# Estimates from a network trained on simulations for materials that may not exist

Calculations on the GaSb–Zn0.375Cd0.625S0.9375Se0.0625 heterointerface, (001) orientation, at the in-plane lattice constant of GaAs with ML-HSE06 with spin–orbit coupling (remark: this method failed a lab check) yield a hole barrier from the first layer into the second of 2.3 eV.